ScSeCl (Pmmn) by ML-HSE06 → high-frequency relative permittivity 5.20
tetragonal Li2BeZnAs2 (I-42d) by ML-r2SCAN → high-frequency dielectric constant ε∞ (r2SCAN) 9.2
LiAlS2 (P-3m1) by ML-r²SCAN and PBEsol+U → high-frequency relative permittivity 5.11
orthorhombic Ba10Mg2Al2OsTa2Mo3O30 (Immm) by ML-r²SCAN+U → high-frequency relative permittivity 5.90
SrCdTeS (P-3m1) by ML-r2SCAN → high-frequency dielectric constant ε∞ (r2SCAN) 5.79
tetragonal ordered Cs0.5K0.5CaAs (P4mm) by ML-HSE06 → high-frequency relative permittivity 5.32
trigonal LiAl3SiSb2 (P3m1) by ML-r2SCAN → high-frequency dielectric constant ε∞ (r2SCAN) 11.5
rhombohedral BaHfF6 (R-3m) by ML-r2SCAN → high-frequency relative permittivity 2.37
cubic Li4Lu4O11 (I-43d) by ML-r2SCAN → high-frequency dielectric constant ε∞ (r2SCAN) 3.60
K3SbS4 (Cmc21) by ML-r²SCAN and r²SCAN+rVV10 → high-frequency relative permittivity 3.69
orthorhombic ErBeO3 (Pnma) by ML-HSE06 → high-frequency relative permittivity 4.05
monoclinic Bi2GeO5 (C2/c) by ML-HSE06 → high-frequency relative permittivity 4.51
orthorhombic perovskite LaCrO3 by ML-PBEsol+U → high-frequency relative permittivity 6.03
orthorhombic Zn4S3Cl2 (Cmc21) by ML-r2SCAN → high-frequency relative permittivity 4.23
Ac3BGe2O8 (Pmc21) by ML-HSE06, on the structure from r²SCAN+U → high-frequency relative permittivity 4.09
orthorhombic LaTlO3 (Pbcm) by ML-r2SCAN → high-frequency relative permittivity 5.30